Estimated by a model fitted to DFT

Compound & Method & Interface separation energy [J m⁻²] \\
\hline
Cu3Au-type PaIr$_3$(100) with a cubic CoGa(111) overlayer & estimated r²SCAN+rVV10 & 4.39 \\